Surrogate-model predictions

When the Y-on-Zn substitution directly beside substitutional In on the Zn site in ZnTe (F-43m) is calculated with estimated HSE06, the binding energy when E_F lies at the valence band's top is -0.22 eV.
We ran ML-predicted r2SCAN on Nb(i)^+2 in SrTiO3 (tetragonal) and found that its energy barrier for diffusion (excluding formation) is 2.11 eV.
When Mn in interstitial configuration, q = +2 in GaSb (F-43m) (zinc-blende) is calculated with ML-predicted r2SCAN, the kinetic barrier to long-range diffusion is 0.59 eV.
We ran ML-HSE06 on Ge on La's site next to W on La's site in hexagonal La2O3 (remark: shallow levels aren't counted) and found that its transition level below conduction band (+4/+3) is 2.57 eV.
We ran ML-estimated HSE06 on the nearest-neighbour configuration of the Al-on-Ga substitution and an extra Ni atom between lattice sites in beta-Ga2O3 (C2/m) (remark: shallow levels aren't counted) and found that its thermodynamic +2/+1 level above the valence band is 2.5 eV.
When a nearest-neighbor pair of a vacant Hf site and an Al atom occupying a Si site in hafnon (HfSiO4) is calculated with estimated HSE06, the binding energy (positive if they attract) (Al_Si(-1) + v_Hf(+2) → Al_Si–v_Hf(+1)) is 1.09 eV.
When iron migration by the interstitial mechanism in Al2O3 (C2/m) (θ-phase, charge 0) is calculated with surrogate HSE06, the migration barrier is 0.13 eV.
We ran surrogate r2SCAN on vacancy-mediated Re_C (V_C partner), q = +1 in SiC (3C) and found that its rate-limiting migration barrier is 4.68 eV.
When a S_P substitution paired with Zr replacing a Ga atom in zinc-blende GaP is calculated with ML-predicted HSE06, the binding energy (positive if they attract) (S_P(+1) + Zr_Ga(0) → S_P–Zr_Ga(+1)) is 0.32 eV.
We ran ML-r2SCAN on interstitial Cr with charge +2 in germanium and found that its migration energy is 0.58 eV.
When a complex of Na replacing an In atom and a missing In atom in zinc-blende InP (F-43m) is calculated with ML-estimated HSE06 (remark: shallow levels aren't counted), the transition level above valence band (-1/-2) is 0.79 eV.
We ran ML-r2SCAN on the +4 state of Ge on interstitial sites in cubic BN and found that its migration barrier is 3.42 eV.
We ran surrogate HSE06 on Cu on Zn's site next to Zr on Zn's site in wurtzite ZnO (P63mc) and found that its pair binding energy for a Fermi level at mid-gap is 0.15 eV.
When the Li_i defect as a nearest neighbour of substitutional Ge on the C site in diamond is calculated with estimated HSE06, the association energy for Ge_C(0) + Li_i(-1) → Ge_C–Li_i(-1) is 1.48 eV.
When the 1NN complex of a single Na interstitial with the F-on-O substitution in rutile GeO2 is calculated with ML-predicted HSE06, the binding energy with the Fermi level at the conduction band's bottom is -0.08 eV.
We ran ML-HSE06 on Ga substituting for N next to interstitial H in wurtzite AlN and found that its pair binding energy at total charge +5 is -1.14 eV.
When substitutional Se on the Te sublattice next to a Te interstitial in zinc-blende CdTe is calculated with ML-HSE06 (remark: shallow levels aren't counted), the thermodynamic charge transition level (+2/+1) from the valence band is 0.14 eV.
When the Na_Ti-Nb_Ti complex in anatase TiO2 is calculated with ML-predicted HSE06, the binding energy of the complex formed via Na_Ti(+1) + Nb_Ti(+1) → Na_Ti–Nb_Ti(+2) is 0.02 eV.
We ran ML-predicted HSE06 on interstitial Cr next to interstitial O in quartz (SiO2) (P3221) (remark: shallow levels aren't counted) and found that its thermodynamic -1/-2 level above the valence band is 7.42 eV.
When Ge_i carrying total charge +2 in Y2O3 (Ia-3) (bixbyite) is calculated with ML-HSE06, the migration barrier is 1.56 eV.
When Sn in place of one Ga atom next to a F interstitial in wurtzite GaN (P63mc) is calculated with estimated HSE06 (remark: shallow levels aren't counted), the (+2/0) level measured from the valence band maximum is 0.12 eV.
When substitutional Sn on the Mg sublattice paired with an Y_Mg substitution in periclase (MgO) is calculated with surrogate HSE06 (remark: shallow levels aren't counted), the transition level above valence band (+1/0) is 5.87 eV.
When interstitial Si directly beside interstitial H in diamond cubic Si (Fd-3m) is calculated with estimated HSE06, the neutral binding energy is 2.33 eV.
When the O_N substitutional defect directly beside Te substituting for N in beta-Si3N4 is calculated with surrogate HSE06 (remark: shallow levels aren't counted), the energy of the 0/-2 transition above the valence band top is 4.53 eV.
When the Mn interstitial in charge state +1 in Si2N2O (orthorhombic) is calculated with estimated r2SCAN, the rate-limiting migration barrier is 0.35 eV.
We ran ML-HSE06 on Sb_int with charge +3 in ZrO2 (P42/nmc) (tetragonal) and found that its rate-limiting migration barrier is 1.88 eV.
We ran ML-estimated HSE06 on the interstitial Fe atom in the +2 charge state in SnO2 (rutile) and found that its migration barrier is 0.53 eV.
When Ni on Zn's site next to W on Zn's site in zinc-blende ZnSe (F-43m) is calculated with ML-predicted HSE06 (remark: shallow levels aren't counted), the transition level above valence band (+1/0) is 1.45 eV.
When a vacant hafnium site beside lanthanum substituting for hafnium in HfZrO4 (Pc) (an ordered alloy) is calculated with ML-HSE06 (remark: shallow levels aren't counted), the thermodynamic 0/-1 level above the valence band is 1.09 eV.
We ran surrogate HSE06 on Mn substituting for Hf and Ca on the Hf sublattice on neighbouring sites in monoclinic HfO2 (P21/c) and found that its binding energy in the neutral charge state is 0.83 eV.
We ran ML-HSE06 on a single W atom replacing Al paired with I on the As sublattice at nearest-neighbour distance in zinc-blende AlAs and found that its binding energy with the Fermi level at mid-gap is 0.17 eV.
When C in place of one O atom next to Ge on the Be site in bromellite (BeO) is calculated with surrogate HSE06 (remark: shallow levels aren't counted), the +2/+1 thermodynamic level (from VBM) is 2.12 eV.